Approximate values from a learned model for real and hypothetical materials

- triclinic CuMg$_2$Ir (P1, triclinic): ML-DFT (r2SCAN) atomisation energy per atom including spin-orbit effects 3.69 eV per atom
- cubic LaAu$_5$Pt$_2$Sn (F$\bar{4}$3m, cubic): ML-DFT (r2SCAN) atomisation energy per atom including spin-orbit effects 4.32 eV per atom
- trigonal Hf$_3$ZrTl$_{12}$O$_{14}$ (P$\bar{3}$, trigonal): ML-DFT (r2SCAN) atomisation energy per atom including spin-orbit effects 4.61 eV per atom
- orthorhombic IrRh$_5$ (Cmmm, orthorhombic): ML-DFT (r2SCAN) atomisation energy per atom including spin-orbit effects 5.46 eV per atom
- monoclinic Ba$_2$Pr$_2$AgPt$_2$ (Pm, monoclinic): ML-DFT (r2SCAN) atomisation energy per atom including spin-orbit effects 4.29 eV per atom
- LiMo2BiO8 (C2/c): ML-DFT (r2SCAN) atomisation energy per atom including spin-orbit effects 5.04 eV per atom
- tetragonal Y$_6$Ti$_9$Al$_{12}$Au$_{10}$ (I4/mmm, tetragonal): ML-DFT (r2SCAN) atomisation energy per atom including spin-orbit effects 4.62 eV per atom
- tetragonal Hf$_2$Ru$_9$Ge (P4/mmm, tetragonal): ML-DFT (r2SCAN) atomisation energy per atom including spin-orbit effects 6.05 eV per atom
- triclinic BaTe$_2$SiSe$_3$S (P1, triclinic): ML-r2SCAN+rVV10 atomisation energy per atom including spin-orbit effects 3.64 eV per atom
- orthorhombic BaHf$_2$Au$_4$ (Immm, orthorhombic): ML-DFT (r2SCAN) atomisation energy per atom including spin-orbit effects 4.69 eV per atom
- tetragonal Eu$_2$PoO (P4/nmm, tetragonal): ML-r2SCAN+rVV10 atomisation energy per atom including spin-orbit effects 4.60 eV per atom
- Mg6AlAu5 (Cmmm): ML-DFT (r2SCAN) atomisation energy per atom including spin-orbit effects 3.16 eV per atom
- Hf3Mg9Zr6N2 (Cmc21): ML-DFT (r2SCAN) atomisation energy per atom including spin-orbit effects 4.21 eV per atom
- orthorhombic Mg$_4$TiAg$_5$ (Amm2, orthorhombic): ML-DFT (r2SCAN) atomisation energy per atom including spin-orbit effects 2.75 eV per atom
- orthorhombic Rb$_3$BiZn$_2$O$_6$ (Pna2$_1$, orthorhombic): ML-DFT (r2SCAN) atomisation energy per atom including spin-orbit effects 3.41 eV per atom
- monoclinic Ba$_2$Rh$_2$In$_3$ (C2/m, monoclinic): ML-DFT (r2SCAN) atomisation energy per atom including spin-orbit effects 3.57 eV per atom
- triclinic C$_7$H$_{17}$K$_3$NOTa (P$\bar{1}$, triclinic): ML-r2SCAN+rVV10 atomisation energy per atom including spin-orbit effects 4.11 eV per atom
- Ba5BiP2 (I4/mcm): ML-r2SCAN+rVV10 atomisation energy per atom including spin-orbit effects 3.72 eV per atom
- Ca3Ir2Ge4 (C2/m): ML-DFT (r2SCAN) atomisation energy per atom including spin-orbit effects 4.49 eV per atom
- tetragonal CaAu$_9$Zn$_2$ (I4$_1$/amd, tetragonal): ML-DFT (r2SCAN) atomisation energy per atom including spin-orbit effects 3.39 eV per atom
- monoclinic Ca$_2$Pd$_2$Sn$_3$ (C2/m, monoclinic): ML-DFT (r2SCAN) atomisation energy per atom including spin-orbit effects 3.74 eV per atom
- Cs2Rb3InS6 (P-31m): ML-r2SCAN+rVV10 atomisation energy per atom including spin-orbit effects 3.11 eV per atom
- monoclinic Nb$_2$CoAs (P2$_1$/m, monoclinic): ML-DFT (r2SCAN) atomisation energy per atom including spin-orbit effects 5.52 eV per atom
- hexagonal TiSe (titanium(II) selenide) (P$\bar{6}$m2, hexagonal): ML-DFT (r2SCAN) atomisation energy per atom including spin-orbit effects 4.84 eV per atom
- monoclinic Tm$_4$Ta$_2$C$_3$S$_3$ (C2/c, monoclinic): ML-DFT (r2SCAN) atomisation energy per atom including spin-orbit effects 6.72 eV per atom
- monoclinic Sr$_4$BiIrI$_2$ (P2/m, monoclinic): ML-r2SCAN+rVV10 atomisation energy per atom including spin-orbit effects 3.52 eV per atom
- tetragonal Pt$_2$Rh$_5$SnSi$_2$ (P4/mbm, tetragonal): ML-DFT (r2SCAN) atomisation energy per atom including spin-orbit effects 5.47 eV per atom
- tetragonal ReIn$_3$ (P4$_2$/mnm, tetragonal): ML-DFT (r2SCAN) atomisation energy per atom including spin-orbit effects 3.42 eV per atom
- Ag2CaSiO4 (Pmn21): ML-DFT (r2SCAN) atomisation energy per atom including spin-orbit effects 5.01 eV per atom
- hexagonal Sc$_6$GaSn$_2$ (P$\bar{6}$2m, hexagonal): ML-DFT (r2SCAN) atomisation energy per atom including spin-orbit effects 4.30 eV per atom
- Ga3CuPt12 (P4/mmm): ML-DFT (r2SCAN) atomisation energy per atom including spin-orbit effects 4.98 eV per atom
- TaV2Zn4Fe6Ag3 (I-4): ML-DFT (r2SCAN) atomisation energy per atom including spin-orbit effects 3.62 eV per atom